Cu4RuAlTe2 (I4/mmm)
functional: ML-r2SCAN
shear modulus: 22 GPa

YNi in contact with AlSb(110)
functional: ML-r2SCAN with HSE06 band edges
remark: this method failed a lab check
electron barrier: 0.7 eV

1L phosphorene/Ru(10-10) interface
functional: ML-r2SCAN+rVV10
unrelaxed work of separation: 5.2 J/m²

Pd3P in contact with CdTe(001)
functional: ML-r2SCAN with HSE06 band edges
remark: this method failed a lab check
electron barrier: 0.4 eV

Pb12SrO6(O2)7 (I4mm)
functional: ML-HSE06
estimated band gap: 1.8 eV

Tm2O2(SeO4) (P-3)
functional: ML-r2SCAN
bulk modulus: 155 GPa

LiMgZnIO6 (P2_12_12_1)
functional: ML-r2SCAN
electron effective mass: 0.5 m_e

a-N0.35C0.3B0.26Si0.09 (2.680 g/cc)
functional: ML-r2SCAN+rVV10
remark: a learned potential made the glass
Young's modulus: 283 GPa

NaAuH3 (P-1)
functional: ML-r2SCAN+rVV10
estimated band gap: 2.0 eV

TiPO4 (C2/m), (10-1) surface, from the bulk band edges
functional: ML-r2SCAN+U
ionization potential: 5.5 eV

Mg2GaAl (P4/mmm), (001) surface
functional: ML-r2SCAN
work function: 4.0 eV

Mg5Al6O14 (Pmma)
functional: ML-r2SCAN+rVV10
shear modulus: 121 GPa